Surrogate-model predictions for materials that may not exist

## a-(SiO<sub>2</sub>)<sub>0.878</sub>(Al<sub>2</sub>O<sub>3</sub>)<sub>0.058</sub>(ZrO<sub>2</sub>)<sub>0.063</sub>
ML-r2SCAN+rVV10 results
remark: a learned potential made the glass
mass density: 2.40 g/cm³